Q: What does ML-HSE06+D3 give for TiTe2 [P63/mmc]?
A: The predicted band-gap energy is 0.00 eV.

Task: estimate the ML-HSE06+D3 result for Al₈Zn₃O₃N₈HCl [Pmn2₁].
Answer: predicted band-gap energy 3.96 eV

Task: estimate the ML-HSE result for MgGaO(PO4) [P-1].
Answer: predicted band-gap energy 6.02 eV

Task: estimate the ML-HSE result for VLi₅O₁₀ [P2₁/c].
Answer: predicted band-gap energy 4.08 eV

Task: estimate the ML-HSE result for Rb2Sc2SnO6 [C2/m].
Answer: predicted band-gap energy 5.15 eV

Q: What does ML-HSE give for Cu₇Ga₅Zn₃As₃Se₉S₁₁ [P1]?
A: The predicted band-gap energy is 0.18 eV.

Q: What does ML-HSE give for Cu₂KH₃S₂O₁₀ [C2/m]?
A: The predicted band-gap energy is 4.18 eV.

Q: What does ML-HSE give for InRb₅I₄ [R-3m]?
A: The predicted band-gap energy is 1.98 eV.

Task: estimate the ML-HSE result for Ir₂La₂O₇ [Fd-3m].
Answer: predicted band-gap energy 0.08 eV

Task: estimate the ML-HSE result for CaK₂CsBrCl₁₀ [P1].
Answer: predicted band-gap energy 3.47 eV

Task: estimate the ML-HSE result for HgAg₂S₂ [P2₁/c].
Answer: predicted band-gap energy 1.39 eV

Task: estimate the ML-HSE result for YLiRbCl₅ [C2/c].
Answer: predicted band-gap energy 6.29 eV

Q: What does ML-HSE give for UAs [R-3m]?
A: The predicted band-gap energy is 0.00 eV.

Task: estimate the ML-GW (G0W0 from r2SCAN) result for BeHgCu₂TeS₃ [Cm].
Answer: predicted band-gap energy 0.49 eV

Task: estimate the ML-HSE result for MgTcP₂O₈ [I-4m2].
Answer: predicted band-gap energy 3.35 eV

Q: What does ML-DD-RSH-CAM give for Al3AgP2O2 [P312]?
A: The predicted band-gap energy is 2.11 eV.

Task: estimate the ML-HSE result for Sr3Ca3Ti2Ge4O18 [P1].
Answer: predicted band-gap energy 4.72 eV

Q: What does ML-HSE06 with spin-orbit coupling give for Li₂BaSiSe₄ [Amm2]?
A: The predicted band-gap energy is 2.81 eV.

Q: What does ML-HSE give for MgCu7O8 [Cm]?
A: The predicted band-gap energy is 2.72 eV.

Task: estimate the ML-HSE06+D3 result for AlFeS₃ [Cmc2₁].
Answer: predicted band-gap energy 1.64 eV

Q: What does ML-HSE give for Ti₃AgK₄O₁₂ [Im-3m]?
A: The predicted band-gap energy is 0.11 eV.

Task: estimate the ML-HSE result for C₂₈H₄₀NiO₂P₂ [P-1].
Answer: predicted band-gap energy 3.55 eV

Task: estimate the ML-DD-r2SCANH with spin-orbit coupling result for ZnMgGe₂P₄ [I-4].
Answer: predicted band-gap energy 2.03 eV

Task: estimate the ML-HSE result for U₃PbNa₂O₁₂ [P-1].
Answer: predicted band-gap energy 3.30 eV